Estimated by a model fitted to DFT

monoclinic HfO2 (P21/c), pair made of a lithium interstitial and a substitutional niobium impurity at the hafnium site / estimated hybrid DFT (HSE06) (remark: shallow levels aren't counted) / ε(0/1-) − E_v: 5.6 eV
diamond-cubic Si, vacancy-mediated arsenic diffusion on the silicon sublattice, q = +1 / surrogate DFT (r2SCAN) / migration barrier: 1.37 eV
cubic BAs, pair made of a substitutional magnesium impurity at the boron site and a substitutional iron impurity at the boron site / surrogate hybrid DFT (HSE06) / pair binding energy for Fe(B)^1+ + Mg(B)^1- + h⁺ → (Fe(B)–Mg(B))^1+ (energy released on pairing): 0.52 eV
beta-Si3N4 (P63/m), pair made of an iron interstitial and a nitrogen vacancy / estimated hybrid DFT (HSE06) (remark: shallow levels aren't counted) / ε(1-/2-) − E_v: 4.66 eV
zinc-blende GaSb, pair made of a beryllium interstitial and a substitutional phosphorus impurity at the gallium site / ML-estimated hybrid DFT (HSE06) (remark: shallow levels aren't counted) / ε(2+/0) − E_v: 0.36 eV
zinc-blende GaP, vacancy-mediated arsenic diffusion on the phosphorus sublattice, q = -1 / ML-DFT (r2SCAN) / migration barrier: 2.83 eV
4H-SiC (P63mc), Cl on C's site next to interstitial Mn / estimated hybrid DFT (HSE06) / pair binding energy for Cl(C)^2+ + Mn(i)^0 → (Cl(C)–Mn(i))^2+ (energy released on pairing): 1.19 eV
ZnS (F-43m), Si migration by the vacancy mechanism, zinc-blende, on Zn's site, paired with a vacancy of Zn, charge -2 / ML-estimated DFT (r2SCAN) / migration barrier: 1.79 eV
β-Ga2O3 (C2/m), Fe on Ga's site next to Ti on Ga's site / ML-estimated hybrid DFT (HSE06) (remark: shallow levels aren't counted) / E_c − ε(2+/1+): 3.83 eV
α-Al2O3 (R-3c), pair made of a chlorine interstitial and a substitutional carbon impurity at the oxygen site / estimated hybrid DFT (HSE06) / pair binding energy for C(O)^4+ + Cl(i)^1+ → (C(O)–Cl(i))^5+ (energy released on pairing): 0.73 eV
LaAlO3 (R-3c), Pd migration by the interstitial mechanism, rhombohedral, charge +3 / ML-predicted DFT (r2SCAN) / migration barrier: 2.43 eV
cubic Y2O3 (Ia-3), Si on Y's site next to interstitial Be / ML-predicted hybrid DFT (HSE06) (remark: shallow levels aren't counted) / ε(1+/1-) − E_v: 4.72 eV
monoclinic ZrO2 (P21/c), pair made of a manganese interstitial and a substitutional niobium impurity at the zirconium site / ML-predicted hybrid DFT (HSE06) (remark: shallow levels aren't counted) / ε(0/1-) − E_v: 4.38 eV
hexagonal La2O3 (P-3m1), C on O's site next to Y on La's site / surrogate hybrid DFT (HSE06) (remark: shallow levels aren't counted) / ε(1-/2-) − E_v: 3.65 eV
HfZrO4 (hafnium zirconium oxide) (Pc), pair made of a lithium interstitial and a substitutional tungsten impurity at the hafnium site, compositionally ordered alloy / ML-predicted hybrid DFT (HSE06) (remark: shallow levels aren't counted) / ε(3-/5-) − E_v: 5.35 eV
zinc-blende CdTe (F-43m), pair made of a substitutional antimony impurity at the cadmium site and a substitutional boron impurity at the cadmium site / ML-estimated hybrid DFT (HSE06) / pair binding energy for neutral pair from neutral constituents (energy released on pairing): -0.1 eV
rutile SnO2 (P42/mnm), pair made of a substitutional tantalum impurity at the tin site and a substitutional niobium impurity at the tin site / ML-predicted hybrid DFT (HSE06) / pair binding energy for Nb(Sn)^1+ + Ta(Sn)^1+ → (Nb(Sn)–Ta(Sn))^2+ (energy released on pairing): -0.22 eV
wurtzite AlN (P63mc), pair made of a substitutional tellurium impurity at the nitrogen site and a substitutional magnesium impurity at the aluminum site / ML-predicted hybrid DFT (HSE06) / pair binding energy for Mg(Al)^1- + Te(N)^1+ → (Mg(Al)–Te(N))^0 (energy released on pairing): 0.86 eV
cubic Sc2O3 (Ia-3), Be on Sc's site next to Sc on O's site / surrogate hybrid DFT (HSE06) (remark: shallow levels aren't counted) / ε(0/1-) − E_v: 4.64 eV
zinc-blende GaAs (F-43m), pair made of a substitutional strontium impurity at the gallium site and a substitutional molybdenum impurity at the gallium site / ML-estimated hybrid DFT (HSE06) / pair binding energy for E_F = E_v + E_g/2 (energy released on pairing): 0.44 eV
cubic BN, pair made of a substitutional titanium impurity at the boron site and a substitutional carbon impurity at the nitrogen site / ML-estimated hybrid DFT (HSE06) / pair binding energy for C(N)^0 + Ti(B)^1+ → (C(N)–Ti(B))^1+ (energy released on pairing): 0.12 eV
wurtzite GaN (P63mc), pair made of a substitutional boron impurity at the gallium site and a substitutional arsenic impurity at the gallium site / ML-hybrid DFT (HSE06) / pair binding energy for p-type limit, E_F = E_v (energy released on pairing): 0.16 eV
C (Fd-3m), As on C's site next to I on C's site / estimated hybrid DFT (HSE06) (remark: shallow levels aren't counted) / ε(0/1-) − E_v: 4.47 eV
tetragonal SnO, pair made of a substitutional hafnium impurity at the tin site and a substitutional boron impurity at the tin site / ML-hybrid DFT (HSE06) / pair binding energy for p-type limit, E_F = E_v (energy released on pairing): 0.18 eV
cubic InP (F-43m), pair made of an indium vacancy and a substitutional strontium impurity at the indium site / ML-predicted hybrid DFT (HSE06) / pair binding energy for Sr(In)^1+ + V(In)^0 → (Sr(In)–V(In))^1+ (energy released on pairing): 1.57 eV
fluorite-type NiSi2, vacancy-mediated titanium diffusion on the silicon sublattice / estimated DFT (r2SCAN) / migration barrier: 1.81 eV
rutile (TiO2), pair made of a substitutional sulfur impurity at the oxygen site and a substitutional hafnium impurity at the titanium site / estimated hybrid DFT (HSE06) / pair binding energy for Hf(Ti)^0 + S(O)^6+ → (Hf(Ti)–S(O))^6+ (energy released on pairing): -0.04 eV
CaF2 (calcium fluoride) (Fm-3m), pair made of a substitutional gallium impurity at the calcium site and a substitutional barium impurity at the calcium site / surrogate hybrid DFT (HSE06) / pair binding energy for neutral pair from neutral constituents (energy released on pairing): 0.23 eV
InGaZnO4 (P2/m), Sr migration by the interstitial mechanism, ordered crystalline, charge +2 / surrogate DFT (r2SCAN) / migration barrier: 1.36 eV
bixbyite In2O3 (Ia-3), N on O's site next to Ti on In's site / ML-estimated hybrid DFT (HSE06) / pair binding energy for N(O)^1+ + Ti(In)^1+ → (N(O)–Ti(In))^2+ (energy released on pairing): 0.22 eV
2H-WS2 (P63/mmc), C on S's site next to C on S's site / ML-predicted hybrid DFT (HSE06) / pair binding energy for p-type limit, E_F = E_v (energy released on pairing): 1.37 eV
wurtzite BeO, pair made of a substitutional lithium impurity at the beryllium site and a substitutional hafnium impurity at the beryllium site / estimated hybrid DFT (HSE06) (remark: shallow levels aren't counted) / ε(1-/3-) − E_v: 9.27 eV